Predictions of a model fitted to DFT for real and hypothetical materials (not first-principles results):

With ML-HSE06, we obtain for rhombohedral ZnSn(SO4)3 [#161] an ε_∞ of 2.50. Calculations on cubic gallium aluminum arsenide Ga7AlAs8 [#216] (temperature: 300 K) with ML-r2SCAN+rVV10 yield a κ_L (isotopically pure) of 37 W/m·K.